Im-3m Nb(110) on Pnma YScO3(100) / ML-r2SCAN+rVV10 / shortest distance across 2.10 Å
HfLa16O56Zr15 [Cm] / ML-r²SCAN / magnetic moment 0.000 μB/atom
Ba12Co4Ga8Mg9 [Cm] / ML-r²SCAN / transverse sound speed 1.78 km/s
BeCd2MgSe4 [I-42m] / ML-r2SCAN+rVV10 and r2SCAN / largest shear thickness coupling k2 1.5 %